Estimates, from a fitted model

For each compound: ML-estimated average atomic volume [Å³ per atom]; ML-estimated melting temperature [K]; ML-estimated formation enthalpy [eV/atom]
SrZr₁₃: 24.4 1693 -0.03
B₄Au₀.₀₃P₀.₉₇F₉: 14.50 296 -2.60
FLa₅Sn₃: 29.4 1747 -1.32
AlCMo: 12.10 2098 -0.29
Co₀.₉₉Ni₀.₀₁Si: 11.00 1681 -0.48
Br₂ClH₂PSi₆: 22.2 642 -0.38
Ba0.85Sr0.15Cu2As2: 20.7 1294 -0.62
N₂Pr: 13.85 1753 -1.03
AgBHO₉P₂V: 10.97 1068 -2.19
Rb₂Co₀.₂Ni₂.₈S₄ (#69): 22.5 1231 -0.82
CoCrSe₃: 18.11 1230 -0.55
Cl₅CsLiNbO: 25.5 700 -2.02
GdO₃Y: 14.51 2485 -3.86
Sn5H8Cl4: 19.75 325 -0.28
Sc3CdN: 17.50 1912 -1.11
CsP₆Sb₂₅Si₂Ti₃: 26.6 845 -0.19